# A fitted model's guesses

With ML-r2SCAN+rVV10, we obtain for the BeO (11−20)–Cd (0001) interface a spacing of 3.08 Å.
Calculations on the WO$_2$ (111)–Ca (001) interface with ML-r2SCAN+rVV10 yield a spacing of 1.32 Å.
Calculations on the WSi$_2$ (101)–K (110) interface with ML-r2SCAN+rVV10 yield a spacing of 2.35 Å.
Calculations on the YF$_3$ (001)–Bi (0001) interface with ML-r2SCAN+rVV10 yield a spacing of 2.53 Å.